Learned estimates of DFT results.

Cs1 Hf8 Ni1 Te12 Th2 [P1]
functional: ML-hybrid DFT (HSE06)
estimated band gap: 0.0 eV